Properties predicted by machine learning for real and hypothetical materials:

formula, functional, remark, work per unit area to separate the interface without relaxation [J/m²]
Sc₃Ti/a-HfO₂ interface, ML-r2SCAN, a learned potential made the glass, 4.3
"crystalline W₃TiN₄/a-ZrO₂ interface, with 2 O/nm² at the interface", ML-r2SCAN, a learned potential made the glass, 3.7
Ag₃Ta/a-SiO₂ interface, ML-r2SCAN, a learned potential made the glass, 0.2
"largely disordered Au₃Pb/a-Al₂O₃ interface, with 7 O/nm² at the interface", ML-r2SCAN, a learned potential made the glass, 2.2